Surrogate-model predictions

At the ML-estimated HSE level, Te on N's site next to Ti on Si's site in beta-Si3N4 in P63/m (remark: shallow levels aren't counted) shows a double acceptor level (−2/−1) above E_v of 5.53 eV.
At the ML-estimated HSE level, a Na atom occupying a Be lattice site neighboring a B atom occupying a Be lattice site in wurtzite beryllium monoxide shows a pair binding energy (positive means attraction) for B(Be)^{+1} + Na(Be)^{-1} → (B(Be)–Na(Be))^{0} of 1.02 eV.
At the estimated r²SCAN level, N diffusing interstitially in monoclinic ordered Hf0.5Zr0.5O2 in Pc (ordered ferroelectric, charge state -1) shows a migration barrier of 0.89 eV.
At the ML-HSE level, Ge on Si's site next to Ni on Hf's site in HfSiO4 in I41/amd (remark: shallow levels aren't counted) shows an acceptor level (−1/0) below E_c of 5.58 eV.
According to ML-predicted HSE, N at an interstitial site neighboring Cu at an interstitial site in B1 magnesium monoxide has a pair binding energy (positive means attraction) for Cu(i)^{+2} + N(i)^{+1} → (Cu(i)–N(i))^{+3} of -0.34 eV.
At the ML-HSE level, a Cd atom occupying a Zn lattice site neighboring a Ca atom occupying an In lattice site in monoclinic InGaZnO4 (indium gallium zinc oxide) in P2/m (atomically ordered alloy) shows a pair binding energy (positive means attraction) for Ca(In)^{0} + Cd(Zn)^{+1} → (Ca(In)–Cd(Zn))^{+1} of 0.12 eV.
According to ML-predicted HSE, Ba diffusing interstitially in monoclinic ZrO2 (zirconium(IV) oxide) in P21/c (monoclinic, charge state +2) has a migration barrier of 2.06 eV.
At the surrogate r²SCAN level, Mg diffusing interstitially in cubic GaAs (gallium monoarsenide) in F-43m (zinc-blende, charge state 0) shows a migration barrier of 1.17 eV.